trigonal BaMgTeO6 (space group P312)
functional: ML-r2SCAN+U
mean electron mass: 0.87 m_e

monoclinic RbLuZnWO6 (space group P2/m)
functional: ML-r²SCAN
mean electron mass: 2.46 m_e

tetragonal Sr2MgO2Br2 (space group I4/mmm)
functional: ML-r2SCAN+rVV10
mean electron mass: 0.41 m_e

monoclinic C12H14N4O2 (space group P21/c)
functional: ML-r2SCAN+rVV10
mean electron mass: 4.9 m_e

orthorhombic Ba2CaH6 (space group Pnma)
functional: ML-r2SCAN+rVV10
mean electron mass: 0.86 m_e

In2AlCuF6 (space group Fm-3m)
functional: ML-r²SCAN
mean electron mass: 0.49 m_e

triclinic ZnFe3Ni2Mo3O12 (space group P-1)
functional: ML-r2SCAN+U
mean electron mass: 6.9 m_e

UCaO4 (space group R-3m)
functional: ML-r2SCAN+U
mean electron mass: 5.0 m_e

orthorhombic BaSeS3 (space group Pnma)
functional: ML-r2SCAN+rVV10
mean electron mass: 0.76 m_e

Na2CaMgCl6 (space group P21)
functional: ML-r2SCAN+U+rVV10
mean electron mass: 0.43 m_e

monoclinic La4AlFe7N12 (space group C2/c)
functional: ML-r²SCAN
mean electron mass: 4.5 m_e

orthorhombic Na5WO4N (space group Cmc21)
functional: ML-r²SCAN
mean electron mass: 1.82 m_e

orthorhombic KAg2TaS4 (space group Ama2)
functional: ML-r²SCAN
mean electron mass: 2.12 m_e

rhombohedral Ba7SrMg16Te21Se3 (space group R-3m)
functional: ML-r²SCAN
mean electron mass: 0.49 m_e

monoclinic Ga4GeS7 (space group Pc), carriers: electrons
functional: ML-HSE06 with spin-orbit coupling where it matters
mean electron mass: 0.47 m_e

orthorhombic NiB3O5(OH) (space group Pna21)
functional: ML-r2SCAN, without spin-orbit coupling, over all directions
mean electron mass: 23.0 m_e

hexagonal Rb2TcF9 (space group P-62m)
functional: ML-r²SCAN
mean electron mass: 17.8 m_e

tetragonal Ba2CoAsO6 (space group P4mm)
functional: ML-r2SCAN+U
mean electron mass: 5.8 m_e

monoclinic BaGdCl5 (space group C2/c)
functional: ML-r2SCAN+rVV10
mean electron mass: 34 m_e

rhombohedral La4Ge3S12 (space group R3c)
functional: ML-r²SCAN
mean electron mass: 3.4 m_e

LaYGeAt2 (space group Cmc21)
functional: ML-r2SCAN+rVV10
mean electron mass: 0.44 m_e

Li2AcCoH8 (space group R3)
functional: ML-r²SCAN
mean electron mass: 0.85 m_e

monoclinic YScCl6 (space group C2)
functional: ML-r2SCAN+rVV10
mean electron mass: 4.6 m_e

Sr4Al7Zn4GaS20 (space group P21/c)
functional: ML-r²SCAN
mean electron mass: 0.58 m_e

monoclinic Rb3Tl3PbCl8 (space group C2/m)
functional: ML-r2SCAN+rVV10
mean electron mass: 0.71 m_e

Ba3Sr2In2Se6 (space group R-3m)
functional: ML-r2SCAN+rVV10
mean electron mass: 0.49 m_e

monoclinic rubidium superoxide (space group C2/m)
functional: ML-r²SCAN
mean electron mass: 4.6 m_e

tetragonal Ti2Co2O7 (space group I-4)
functional: ML-r2SCAN+U
mean electron mass: 2.44 m_e

triclinic CaMn3Cd14H2O20 (space group P1)
functional: ML-r2SCAN+U
mean electron mass: 0.40 m_e

orthorhombic In2NaMoF6 (space group Immm)
functional: ML-r2SCAN+U
mean electron mass: 0.61 m_e

hexagonal Zn2LaSbO6 (space group P-6m2)
functional: ML-r²SCAN
mean electron mass: 0.36 m_e

monoclinic C8H6FKO3 (space group P21/c)
functional: ML-r2SCAN+rVV10
mean electron mass: 6.2 m_e